Estimates for ideal, clean interfaces

| compound | functional | ideal work of separation (W$_{sep}$) [J/m^2] |
|---|---|---|
| fcc Th (111)/orthorhombic TiGe$_2$ (111) interface | estimated r2SCAN+rVV10 | 2.78 |